# Estimates from a network trained on simulations for materials that may not exist (not calculations)

compound & space group & case & theory & remark & result \\
\hline
orthorhombic Y$_{9}$Zr$_{4}$Ni$_{6}$Ge$_{23}$ & #65 & - & ML-DFT (r2SCAN) & - & predicted electronic band gap 0.00 eV \\
cubic Ga$_{3}$PH$_{3}$F$_{15}$ & #227 & - & ML-r2SCAN+rVV10 & - & heat of formation -2.51 eV/atom \\
PdSn$_{3}$–AlN(0001) interface & - & - & ML-r2SCAN with HSE06 band edges & this method failed a lab check & n-SBH 2.35 eV \\
ScIr$_{2}$–InGaP$_{2}$(110) interface & - & - & ML-DFT (r2SCAN) & - & energy per unit interface area 0.12 J/m^2 \\
4H-SiC–amorphous Sm$_{0.5}$Ti$_{0.5}$O$_{1.07}$N$_{0.46}$ interface & - & - & ML-r2SCAN with hybrid band edges & a learned potential made the glass; this method failed a lab check; 4f levels left out & CBO (Sm$_{0.5}$Ti$_{0.5}$O$_{1.07}$N$_{0.46}$ minus 4H-SiC) -0.50 eV \\
BaVTe3 & Cmc21 & (310) surface & ML-DFT (r2SCAN) & - & work function Φ 4.51 eV \\
P2$_{1}$/m Pt$_{6}$Si$_{5}$(001) contact to Pm$\bar{3}$m Ca$_{3}$SnO(100) & - & - & ML-r2SCAN+rVV10 with HSE06 band edges & this method failed a lab check & n-SBH 0.80 eV \\
hexagonal Co$_{3}$Cu$_{2}$Al$_{9}$ & #194 & - & ML-DFT (PBEsol) & - & rigidity modulus 84 GPa \\
orthorhombic Ta$_{5}$Cu$_{4}$B$_{2}$(201) surface & #51 & - & ML-DFT (r2SCAN) & - & work function Φ 4.47 eV \\
junction between Al$_{0.6875}$Ga$_{0.3125}$As$_{0.375}$Sb$_{0.625}$ and MgTe on Cd$_{0.875}$Mg$_{0.125}$Se(110) & - & - & ML-HSE06 + SOC & this method failed a lab check & conduction band discontinuity ΔE$_{c}$ (positive if higher in MgTe) 0.48 eV \\
Pnnm FeAs2(010) on Pnma Sb2S3(100) & - & - & ML-r2SCAN+rVV10 & this method failed a lab check & work of separation (WoS) 0.43 J/m^2 \\
amorphous Si80Al20 oxynitride with 33% N & - & - & ML-DFT (r2SCAN) & a learned potential made the glass & static relative permittivity ε$_{r}$ 6.09 \\
W(110) on SiC(10−10) (4H structure) & - & - & ML-r2SCAN+rVV10 & this method failed a lab check & interfacial cleavage energy 4.19 J/m^2 \\
trigonal AlPtS & #156 & - & ML-DFT (r2SCAN) & - & resistivity ρ at 300 K 25.6 uOhm cm \\
amorphous La48Mg42Zr10 oxide & - & - & ML-r2SCAN+rVV10 & a learned potential made the glass & formation energy E$_{f}$ -3.37 eV/atom \\
rhombohedral CdSnH$_{6}$ & #148 & H$_{i}$ & ML-hybrid DFT (HSE06) & further charges may be stable & acceptor ionization energy (-/0) 2.48 eV \\
film of P4/nmm CaHBr(001) on I4/mmm BaO$_{2}$(001), fit 2 & - & - & ML-r2SCAN+rVV10 with HSE06 band edges & - & valence band discontinuity ΔE$_{v}$ (positive if higher in CaHBr) -1.69 eV \\
tetragonal CaNi$_{9}$Sb$_{3}$P$_{4}$ & #139 & - & ML-DFT (r2SCAN) & - & predicted electronic band gap 0.00 eV \\
junction between GaP and In$_{0.3125}$Al$_{0.5}$Ga$_{0.1875}$N on GaN(0001) & - & - & ML-HSE06 + SOC & this method failed a lab check & valence band discontinuity ΔE$_{v}$ (positive if higher in GaP) 0.53 eV \\
cubic LaTi$_{3}$B & #221 & Ti and La on each other's sites, charge: 0 & ML-DFT (r2SCAN) & - & energy cost of swapping two nearby atoms 2.34 eV \\
Sr2BiGaO5 & Cmc21 & Ga vacancy, in the growth that favours it most & ML-r2SCAN with HSE06 band edges & further charges may be stable & formation energy with the Fermi level at midgap 0.98 eV \\
monoclinic Gd$_{3}$BiO$_{6}$ & #12 & - & ML-DFT (r2SCAN) & - & direction-averaged phonon thermal conductivity of the isotopically pure crystal at room temperature from the Boltzmann transport equation with r2SCAN 2.15 W/(m·K) \\
cubic CaCoFe$_{4}$(110) surface & #216 & - & ML-DFT (r2SCAN) & - & work function Φ 3.31 eV \\
CrVO4-type AlPO$_{4}$ & - & H$_{i}$, Δμ at the growth limit of lowest defect ΔH$_{f}$ & ML-r2SCAN with HSE06 band edges & further charges may be stable & formation energy with the Fermi level at midgap 2.04 eV \\